Machine-learning estimates, not calculations

At the ML-predicted r²SCAN+rVV10 level, the Hf (0001)/Nb-ended Nb₂AlC (0001) interface (remark: this method has passed no lab check, and failed one on pairs that react) shows an ideal work of separation of 4.66 J/m².
At the ML-predicted r²SCAN+rVV10 level, a film of YMg (111) on LiRhO₂ (0001) (remark: this method failed a lab check: work of separation) shows an ideal work of separation of 2.33 J/m².